Surrogate-model predictions for possibly hypothetical materials:

According to ML-r²SCAN, HfY on a-HfSiO$_4$ (remark: a learned potential made the glass; this method failed a lab check) has a WF_eff of 3.71 eV. At the ML-r²SCAN level, Tc$_3$Ni on a-HfO$_2$ (remark: a learned potential made the glass; this method failed a lab check) shows a WF_eff of 4.17 eV.